A fitted model's guesses for known or invented materials (not calculations)

With ML-r2SCAN+rVV10, we obtain for the (0 0 1) surface of cadmium indium telluride (CdIn$_{2}$Te) (P2/m, monoclinic) a surface energy σ of 0.4 J m⁻².
With ML-r2SCAN, we obtain for AgAsO$_{6}$Se (P-31c, trigonal) a predicted band gap E$_{g}$ of 0.7 eV.
With ML-r2SCAN, we obtain for magnesium beryllium cadmium telluride (Mg$_{3}$BeCd$_{16}$Te$_{20}$) (P-3m1, trigonal) a high-frequency dielectric constant ε$_{∞}$ (r2SCAN) of 7.4.
Calculations on Ba and Mg on each other's sites in Ba2MgPd2 (Immm) (charge: 0) with ML-r2SCAN yield a formation energy of a close antisite pair of 1.4 eV.